Machine-learning estimates, not calculations

P63/mmc Na3P(0001) on Fm-3m Li2Se(110)
functional: ML-r2SCAN+rVV10
work of separation: 0.49 J/m²

P63/mmc Mo2GaC(10-10) on P63/mmc Zn(0001)
functional: ML-r2SCAN+rVV10
work of separation: 1.86 J/m²

NbIr(100) grown on zinc fluoride (100)
functional: ML-r2SCAN+rVV10
remark: this method failed a lab check: work of separation
work of separation: 2.23 J/m²

tungsten monoboride (112) grown on bismuth oxybromide (001)
functional: ML-r2SCAN+rVV10
remark: this method failed a lab check: work of separation
work of separation: 0.52 J/m²

KHgF3(110) grown on magnesium fluoride (110)
functional: ML-r2SCAN+rVV10
work of separation: 1.24 J/m²

Ni3Sn4(20-1) grown on hafnium germanate (112)
functional: ML-r2SCAN+rVV10
remark: this method failed a lab check: work of separation
work of separation: 1.06 J/m²

F-43m GaAs(110) on Fm-3m CrN(100)
functional: ML-r2SCAN+rVV10
work of separation: 0.72 J/m²

P63/mmc Ti3SiC2(0001) on F-43m InP(111)B
functional: ML-r2SCAN+rVV10
remark: this method failed a lab check: work of separation
work of separation: 3.72 J/m²

vanadium dihydride (110) grown on silver sulfate (011)
functional: ML-r2SCAN+rVV10
remark: this method failed a lab check: work of separation
work of separation: 1.63 J/m²

titanium trialuminide (112) grown on CuAu3(111)
functional: ML-r2SCAN+rVV10
work of separation: 3.13 J/m²

SrZnF4(001) grown on AlInP2(100) [zincblende (110)]
functional: ML-r2SCAN+rVV10
work of separation: 1.22 J/m²

HfRu(110) grown on Zr3Al3C5(0001)
functional: ML-r2SCAN+rVV10
work of separation: 3.03 J/m²

R-3m RbPrSe2(10-11) on I-42d CdSiAs2(110)
functional: ML-r2SCAN+rVV10
work of separation: 0.32 J/m²

I4/m Nb5Te4(110) on I4/mcm Mo2B(211)
functional: ML-r2SCAN+rVV10
work of separation: 2.08 J/m²

R-3m PdCoO2(0001) on P6/mmm SrPd5(0001)
functional: ML-r2SCAN+rVV10
work of separation: 3.96 J/m²

cobalt digermanide (110) grown on barium stannate (100)
functional: ML-r2SCAN+rVV10
remark: this method failed a lab check: work of separation
work of separation: 1.63 J/m²

Cu3Au(111) on TiAl-ended Ti3AlN(001) (antiperovskite structure)
functional: ML-r2SCAN+rVV10
remark: this method has passed no lab check, and failed one on pairs that react
work of separation: 3.01 J/m²

tungsten carbide (10-10) grown on SnF3(100)
functional: ML-r2SCAN+rVV10
remark: this method failed a lab check: work of separation
work of separation: 0.78 J/m²

yttrium phosphide (100) grown on antimony selenide (100)
functional: ML-r2SCAN+rVV10
remark: this method failed a lab check: work of separation
work of separation: 0.47 J/m²

TiRe(110) grown on Nb2B3(010)
functional: ML-r2SCAN+rVV10
work of separation: 4.62 J/m²

P-62m NaO(0001) on R-3 Ba2BiSbO6(0001)
functional: ML-r2SCAN+rVV10
work of separation: 1.17 J/m²

R-3m PtTe(0001) on Fm-3m SrF2(111)
functional: ML-r2SCAN+rVV10
remark: this method failed a lab check: work of separation
work of separation: 0.34 J/m²

P63/mmc MoS2(0001) on P42/mnm NiF2(101)
functional: ML-r2SCAN+rVV10
work of separation: 0.31 J/m²

Ni3Ge(100) grown on yttrium tetraboride (001)
functional: ML-r2SCAN+rVV10
work of separation: 5.01 J/m²

F-43m BN(110) on I-42d SiO2(100)
functional: ML-r2SCAN+rVV10
work of separation: 1.29 J/m²

CuAl(001) grown on iridium(111)
functional: ML-r2SCAN+rVV10
work of separation: 4.44 J/m²

Pt6Si5(001) grown on dicobalt silicide (001)
functional: ML-r2SCAN+rVV10
work of separation: 3.82 J/m²

Sr-terminated strontium zirconate (101)/cobalt aluminide (110) interface
functional: ML-r2SCAN+rVV10
remark: this method failed a lab check: a work of adhesion's change between two substrates
work of separation: 1.24 J/m²

lithium telluride (110) grown on cadmium fluoride (110)
functional: ML-r2SCAN+rVV10
work of separation: 1.15 J/m²

Fm-3m BaF2(110) on Fd-3m ZnGa2O4(100)
functional: ML-r2SCAN+rVV10
work of separation: 0.98 J/m²

lanthanum scandate (100)/lanthanum(001) interface
functional: ML-r2SCAN+rVV10
remark: this method failed a lab check: a work of adhesion's change between two substrates
work of separation: 1.37 J/m²

Ta3B2(100) grown on barium hexafluorogermanate (11-20)
functional: ML-r2SCAN+rVV10
remark: this method failed a lab check: work of separation
work of separation: 0.97 J/m²